Estimates from a network trained on simulations for real and hypothetical materials (not first-principles results)

Compound, Symmetry, System, Functional, Remark, Result
Zn2VAl, #164, -, ML-r²SCAN, -, G 65 GPa
Ag2CuGeO4, #97, -, "ML-r²SCAN, quasi-harmonic to first order", -, mean linear thermal expansion coefficient at room temperature from r2SCAN 8.2 ppm/°C
Na(110) coating on fluorite-type NiSi2(110), -, -, ML-r²SCAN+rVV10, this method failed a lab check, interfacial work of separation 1.41 J/m^2
"Pd3Be in contact with amorphous ZrO2, interfacial oxygen 7 nm⁻²", -, -, ML-r²SCAN, a learned potential made the glass, work of adhesion W_ad for rigid separation 3.44 J/m^2
ZrRuRhAg, Pmmm, -, ML-r²SCAN, -, Drude plasma energy ħΩ_p 4.83 eV
P63/mmc Al5C3N(0001) on Pmc21 AlGaN2(100) [wurtzite (11-20)], -, -, ML-r²SCAN+rVV10 with HSE06 band edges, -, VBM of Al5C3N relative to AlGaN2 0.95 eV
Pd(111) coating on olivine-type BeAl2O4(101), -, -, ML-r²SCAN+rVV10, this method failed a lab check, interfacial work of separation 1.27 J/m^2
80HfO2·11SiO2·9ZrO2 glass, -, -, ML-r²SCAN with HSE06's shift, a learned potential made the glass; this method failed a lab check, predicted E_g (Tauc) 5.48 eV
aurous chloride (AuCl), #141, substitutional sulfur on the chlorine site (S_Cl), ML-DD-RSH-CAM, further charges may be stable, (0/-) defect level above the top of the valence band 1.66 eV
PdCa2HfO6, #146, -, ML-r²SCAN, -, B_0 157 GPa
K3NaCr2O8, P21, (30-1) surface, ML-r²SCAN+rVV10, -, surface energy per unit area 0.39 J/m^2
BaSn(PO4)2, C2/m, C on P's site, "an ML model of the study of a defect (r²SCAN, against HSE06's band edges)", further charges may be stable, mid-gap defect formation energy in the most favourable chemical-potential limit 1.92 eV
OsW17S36, #38, (211) surface plane, ML-r²SCAN+rVV10, -, surface energy per unit area 1.27 J/m^2
single-layer WSe2 covered by amorphous B2Sn2O7, -, -, ML-r²SCAN with hybrid band edges, a learned potential made the glass; this method failed a lab check, conduction-band offset ΔE_c (B2Sn2O7 minus WSe2) -0.92 eV
Pr2Ti2O5S2, #139, -, ML-r²SCAN, -, m_e* 0.88 m_0
66.7SiO2-29.3Ga2O3-4B2O3 glass (mol%), -, -, ML-r²SCAN+rVV10, a learned potential made the glass, material density 3.19 g cm⁻³
55ZrO2·34SiO2·11TiO2 glass, -, -, ML-r²SCAN with HSE06's shift, a learned potential made the glass; this method failed a lab check, predicted E_g (Tauc) 4.62 eV
Ge16As19Sb3Se62 glass, -, -, an ML model of a learned potential, -, mass density ρ_m 4.15 g cm⁻³
TiCu3, Pm-3m, -, ML-r²SCAN, -, electron-phonon resistivity at 300 K 23.7 μΩ-cm
Rb2CuAuI6, #139, -, ML-r²SCAN+rVV10, -, m_h* 0.269 m_0
Y3RuAs3Bi2, P-62m, -, ML-r²SCAN, -, G 30.3 GPa
CrO3, P4/ncc, "(100) surface, from the bulk band edges", ML-r²SCAN, -, IP 8.78 eV
amorphous Si47Al21Ni20P12 oxide, -, -, ML-r²SCAN with HSE06's shift, a learned potential made the glass; this method failed a lab check, predicted E_g (Tauc) 5.41 eV
HfZrBi, #62, (121) surface plane, ML-RPBE, -, hydrogen adsorption energy calculated with the RPBE functional -1.06 eV